Machine-learning estimates for known or invented materials (not calculations):

In0.1875Ga0.8125As0.5625P0.4375/In0.125Al0.6875Ga0.1875P on InP(001) by ML-HSE06 + spin-orbit coupling (remark: this method failed a lab check) → electron barrier from In0.1875Ga0.8125As0.5625P0.4375 into In0.125Al0.6875Ga0.1875P 0.10 eV
orthorhombic ScClF2 (#40) by ML-HSEsol → static relative permittivity 6.8
amorphous Si19S81 by an ML model of a learned potential → dens. 1.80 g/cm3
hexagonal RaSc2O4 (#176) by ML-r²SCAN → shear elastic modulus 46.2 GPa
triclinic SmV5Ag2P2S12 (#2) by ML-HSE (remark: 4f levels left out) → predicted E_gap 1.52 eV
film of Pd3S(001) (Cmcm) on Si2CN4(100) (Aea2) by ML-r2SCAN+rVV10 with HSE06 band edges (remark: this method failed a lab check) → Ec − EF at the interface 3.65 eV
orthorhombic Au3In2Sn (#71) by ML-r²SCAN → predicted E_gap 0.00 eV
tetragonal SrCa2LaRu (#123) by ML-r²SCAN → formation energy from the elements -0.05 eV/atom
Ca2SnO4 (I4/mmm), O migration by the vacancy mechanism, charge: -2, path: the easiest by ML-HSE06 on a learned potential's paths → diffusion energy barrier 0.41 eV
triclinic MgCoRhS4 (#1) by ML-r2SCAN+rVV10 → effective mass of holes 2.43 m_0
cubic GaAl(110) surface (#221) by ML-r²SCAN → r²SCAN adsorption energy of H 0.07 eV
tetragonal Sr3Hf2Se7 (#139) by ML-r²SCAN → shear elastic modulus 29.5 GPa